Estimates, from a fitted model

# ML-estimated band gap energy [electronvolts]
Ba2As1.27P0.73S5: 2.52
DySbSe2O: 0.85
H4Si: 9.61
As8Pb7S19: 1.77
indium telluride chloride: 2.37
Al0.88In0.12As0.134Sb0.866: 1.49
cubic Sr3AgO4 (Pm-3m): 1.10
AsIO: 2.54
Pb0.4Ba0.6ZrS3: 1.65
SnO0.01S0.99: 1.11
trigonal CsNb3Se2O12 (P-3m1): 3.46
Ga0.93In0.07LiTe2: 2.05
RbCu0.6Li0.4ZrSe3: 1.13
GeCuS2: 1.86
Cu1.73Ni0.27O: 2.40
RbPSe2: 1.99